## titanium nickel stannide in Pnma, #62
ML-DFT (r2SCAN) results
formation energy: -0.36 eV/atom

## monolayer MoSe2 on Bi(01-12)
ML-r²SCAN+rVV10 with HSE06 band edges results
remark: this method failed a lab check
electron barrier: 0.55 eV

## C10H15NiNO9As2 in P-1, #2
ML-r²SCAN+rVV10 results
shear modulus: 12.6 GPa

## V2CrPt9 intermetallic in P4/mmm, #123
ML-DFT (r2SCAN) results
bulk modulus: 249 GPa